Estimated by a model fitted to DFT

1. Pbcn FeAl$_3$Si$_2$(001)/Fm-3m Ag(110) junction: surrogate r2SCAN+rVV10 W$_{sep}$ 2.48 J m-2